Output of a DFT surrogate for possibly hypothetical materials:

With ML-r²SCAN, we obtain for the TaPd3–GaP(110) interface an interface energy of 0.74 J/m².
Calculations on PdIn on ZnO(000-1) with ML-r²SCAN yield an interface energy of 1.12 J/m².
With ML-r²SCAN, we obtain for the ZrVSi–CdSe(0001) interface an interface energy of -0.44 J/m².
Calculations on Zr3Si2 on Ge(001) with ML-r²SCAN yield an interface energy of 0.43 J/m².